Estimated by a model fitted to DFT

The nearest-neighbour configuration of a single P atom replacing Hf and a single C atom replacing O in Hf0.5Zr0.5O2 in hafnia's polar orthorhombic form, with Hf and Zr in alternate (001) planes was studied in ML-estimated HSE06 (remark: shallow levels aren't counted), where its charge transition level (+7/+5) below the conduction band minimum equals 3.65 eV.

Sr on the Hf sublattice adjacent to an interstitial Mn atom in HfO2 in Pca21 was studied in estimated HSE06 (remark: shallow levels aren't counted), where its charge transition level (-2/-3) below the conduction band minimum equals 1.17 eV.

Within ML-estimated HSE06, Na on Si's site next to interstitial Be in α-quartz SiO2 (remark: shallow levels aren't counted) is found to have a transition level below conduction band (+2/+1) of 7.6 eV.

Within ML-HSE06, the Al_Si-In_Si pair in β-Si3N4 (remark: shallow levels aren't counted) is found to have a distance of the -1/-2 level below the conduction band of 4.25 eV.

Within ML-HSE06, a nearest-neighbor pair of a H interstitial and C substituting for O in θ-Al2O3 (remark: shallow levels aren't counted) is found to have a distance of the 0/-1 level below the conduction band of 2.14 eV.

An extra O atom between lattice sites paired with the S_O substitutional defect at nearest-neighbour distance in baddeleyite (ZrO2) was studied in ML-estimated HSE06 (remark: shallow levels aren't counted), where its depth of the +6/+4 level below the CBM equals 4.56 eV.

Within estimated HSE06, the nearest-neighbour configuration of Zn occupying one Ga site and Mn on the Ga sublattice in β-Ga2O3 in C2/m (remark: shallow levels aren't counted) is found to have a transition level below conduction band (+1/0) of 3.14 eV.